Approximate values: calculated results with some random noise added.

The approximate HSE06 (+1/0) CTL above the VBM for B on C's site next to B on C's site in 4H-SiC (P63mc) is about -0.12 eV.
For the Al₀.₁₂₅Ga₀.₈₇₅As₀.₇₅Sb₀.₂₅–In₀.₃₇₅Al₀.₆₂₅As₀.₈₇₅Sb₀.₁₂₅ heterointerface, pseudomorphic on InP(001), the approximate HSE06 with spin–orbit coupling valence band offset E_v(Al₀.₁₂₅Ga₀.₈₇₅As₀.₇₅Sb₀.₂₅) − E_v(In₀.₃₇₅Al₀.₆₂₅As₀.₈₇₅Sb₀.₁₂₅) is 0.5 eV.
The metastable (0/-1) CTL above the VBM obtained with approximate r2SCAN for the chlorine-silicon pair (Cl_O–Si_Zr) in baddeleyite (ZrO₂) is about 4.3 eV.
Our approximate HSE06 estimate of the pairing energy (isolated defects minus complex) for Fermi level at the valence band maximum for the carbon-nitrogen pair (C_B–N_B) in h-BN (P6₃/mmc) (remark: N_B(+2) may not be converged) is -1.39 eV.
Method: approximate r2SCAN+rVV10; property: work of separation; structure: I4/mmm La2O2Te(102) on Pm-3m PbTiO3(100); value: about 1.70 J m-2.
Applied to 1L-GeI₂/1L-GaS, approximate r2SCAN+rVV10 with HSE06 band edges gives the conduction band offset E_c(GeI₂) − E_c(GaS) as -0.1 eV.
Modelling Sc replacing Ga or In at the interface of In₀.₅Ga₀.₅As grown on InP(001) (1.43×10¹⁴/cm²) with approximate r2SCAN, one finds that the E_rel (Ga site, In₀.₅Ga₀.₅As interior, main interface site = 0) is 0.18 eV.
The table lists the approximate HSE06 (+1/0) CTL above the VBM for the lanthanum-silicon pair (La_Hf–Si_Hf) in zircon-type HfSiO₄ (remark: the host may rearrange around La_Hf–Si_Hf(+1)) as 0.08 eV.
The entry for bromine in iridium at 400 K records the approximate r2SCAN segregation energy at the most favourable site as -2.5 eV.
In the approximate r2SCAN description of Ge in place of Al or Ga at the interface of AlAs on GaAs(001) (0.78×10¹⁴ per cm²), the interface segregation energy with respect to a bulk-like site in GaAs is about 0.00 eV.
Method: approximate HSE06 with spin–orbit coupling; property: valence band offset E_v(ZnS₀.₇₅Te₀.₂₅) − E_v(Ge); structure: the ZnS₁₋ₓTeₓ (x = 0.25)–Ge heterointerface, pseudomorphic on GaAs(110); value: -1.4 eV.
For the aluminum-titanium pair (Al_Si–Ti_Si) in beta-Si₃N₄ (P6₃/m), we find the approximate HSE06 pairing energy (isolated defects minus complex) for neutral defects to be about -0.28 eV.
With exchange and correlation described by approximate HSE06, the pairing energy (isolated defects minus complex) for neutral defects for an oxygen divacancy (V_O–V_O) in antiferrodistortive TiSrO₃ (remark: sensitive to the host's soft mode; the perfect host can distort, which the reference lacks; v_O–v_O(+4) may not be converged) is about -0.43 eV.
Our approximate r2SCAN+rVV10 with HSE06 band edges estimate of the valence band offset E_v(C) − E_v(Rb₂PtCl₆) for Fd-3m C(111) on Fm-3m Rb2PtCl6(111) is about -0.38 eV.
The approximate r2SCAN+rVV10 with HSE06 band edges result for the electron Schottky barrier of tetragonal MoO₂(001)/CaTe(100) (remark: this method failed a lab check: a barrier's change between two metals on one substrate) is about 1.78 eV.
Q: What is the approximate r2SCAN+rVV10 with HSE06 band edges conduction band offset E_c(La₂Hf₂O₇) − E_c(GaN) for the La₂Hf₂O₇(110)/cubic GaN(110) interface? A: about 1.7 eV.
